SrBSbO (space group P6_3mc) | ML-r2SCAN+rVV10, over all directions | electron effective mass: 0.42 m0